Estimates for ideal, clean interfaces

{"compound": "LaPO4(010)–Ti(0001) interface", "method": "ML-estimated r2SCAN+rVV10", "remark": "this method failed a lab check: a work of adhesion's change between two substrates", "work of separation [J/m^2]": 1.23}
{"compound": "hexagonal Ru(10-11) covered by tetragonal WB(001)", "method": "ML-estimated r2SCAN+rVV10", "work of separation [J/m^2]": 5.55}
{"compound": "hexagonal Li3N(11-20) covered by cubic Al(100)", "method": "ML-estimated r2SCAN+rVV10", "remark": "this method failed a lab check: work of separation", "work of separation [J/m^2]": 2.03}
{"compound": "hexagonal NiAs(10-11) covered by tetragonal TaO2(110)", "method": "ML-estimated r2SCAN+rVV10", "work of separation [J/m^2]": 1.35}
{"compound": "hexagonal BeO(0001)B covered by tetragonal MnAl(001)", "method": "ML-estimated r2SCAN+rVV10", "remark": "this method failed a lab check: work of separation", "work of separation [J/m^2]": 1.75}
{"compound": "tetragonal Bi2MgO6(100) covered by cubic RuGe(100)", "method": "ML-estimated r2SCAN+rVV10", "work of separation [J/m^2]": 3.01}
{"compound": "cubic ThNiSn(110) covered by cubic LuIr2(111)", "method": "ML-estimated r2SCAN+rVV10", "remark": "this method failed a lab check: work of separation", "work of separation [J/m^2]": 3.51}
{"compound": "cubic MgAu(111) covered by hexagonal Nb2AlC(0001)", "method": "ML-estimated r2SCAN+rVV10", "work of separation [J/m^2]": 3.21}